Estimates, from a fitted model

Columns: ML-estimated lattice constant a [Å]; ML-estimated volume per atom V₀ [Å³]; ML-estimated coefficient of thermal conductivity [W/m·K]; ML-estimated melting point [kelvin]; ML-estimated bulk modulus [GPa]
Nd₂ScTaO₇ (Fd3̄m): 9.90, 13.34, 1.3, 2399, 159
TbErSb (I4/mmm): 4.328, 27.4, 9, 2167, 68
GdAl₃In₄O₁₂ (R32): 7.97, 11.13, 3.9, 1948, 190
Na₀.₀₅Li₀.₉₅NiO₂ (R3̄m): 2.961, 9.38, 9, 1444, 116
Dy₁.₈₈Er₀.₁₂CN₂O₂ (P3̄m1): 3.984, 14.04, 4.6, 2035, 128
Ru₀.₁₄Fe₀.₈₆PdIn₆ (Im3̄): 8.87, 21.5, 6.5, 852, 76
PPd₆Se₅Br (F4̄3m): 9.41, 19.62, 2.5, 1033, 83
Rb₃CoF₅ (P4/mbm): 6.62, 18.49, 1.3, 979, 34.3